Rough figures, taken from calculations and perturbed at random

We ran approximate HSE06 on a complex of a Ca_Hf substitution and nitrogen in place of one oxygen atom in m-HfO2 (remark: the host may rearrange around N_O(+3)) and found that its binding energy (positive if they attract) (Ca_Hf(-2) + N_O(+3) → Ca_Hf–N_O(+1)) is 2.39 eV.
We ran approximate HSE06 on a vacancy left by a missing Al atom with the O monovacancy as its nearest neighbour in α-Al2O3 (remark: v_Al can rearrange into a lower defect) and found that its binding energy of the -2 complex is 2.03 eV.
When the Al_Hf-Ga_Hf pair in HfZrO4 in Pc (an ordered alloy) is calculated with approximate HSE06 (remark: some electrons of Al_Hf–Ga_Hf(-4) may be the host's own; Al_Hf–Ga_Hf(-4) may not be converged; some electrons of Ga_Hf(-3) may be the host's own; the host may rearrange around Ga_Hf(-3)), the binding energy (Fermi level at the conduction band's bottom) is 0.51 eV.
We ran approximate HSE06 on a nearest-neighbor pair of the O vacancy and Y replacing a Zr atom in monoclinic ZrO2 in P21/c and found that its stabilization energy of the pair in Y_Zr(-1) + v_O(0) → Y_Zr–v_O(-1) is 0.17 eV.
We ran approximate HSE06 on C on N's site next to Ca on Ga's site in wurtzite GaN in P63mc and found that its Fermi-level-dependent binding energy at mid-gap is -0.43 eV.
When a complex of carbon replacing a silicon atom and a zirconium atom occupying a silicon site in α-quartz SiO2 is calculated with approximate HSE06, the binding energy (positive if they attract) (C_Si(+1) + Zr_Si(0) → C_Si–Zr_Si(+1)) is 1.13 eV.